| formula | space group | case | method | remark | result |
|---|---|---|---|---|---|
| Cu3MgNi2O8 | R-3m | neutral vacancy on the Mg sublattice, Mg-rich growth conditions | ML-r2SCAN+U | - | E_f 7.60 eV |
| junction between CaHf0.25Ti0.75O3 and PbSnO3, (001) orientation, at the in-plane lattice constant of NaNbO3 | - | - | an ML model of a dielectric-dependent hybrid+SOC | this method failed a lab check | valence-band offset (CaHf0.25Ti0.75O3 minus PbSnO3) -0.72 eV |
| a-Zr60N40 | - | - | ML-DFT-r2SCAN | a learned potential made the glass | material density 6.43 g/cm^3 |
| calcium monoaluminate (CaAl2O4) | P21/c | H interstitial, at the chemical potential limit most favorable to the defect | ML-r2SCAN with HSE06 band edges | further charges may be stable | formation energy (EF = Eg/2) 0.95 eV |
| NaCdBSe3 | Pnma | - | ML-HSEsol | - | optical permittivity ε_opt 4.83 |
| HfTa2AlB4 (10-10) | P63/mmc | - | ML-DFT-r2SCAN | - | surface energy per unit area 2.70 J/m^2 |
| junction between Hg0.6875Zn0.3125S and In0.375Al0.4375Ga0.1875P, (001) orientation, at the in-plane lattice constant of ZnSe | - | - | ML-HSE06+SOC | this method failed a lab check | conduction-band offset (In0.375Al0.4375Ga0.1875P minus Hg0.6875Zn0.3125S) 1.21 eV |
| Ca4ErNbSi6Pt6 (11-20) | R3m | - | ML-DFT-r2SCAN | - | WF 3.83 eV |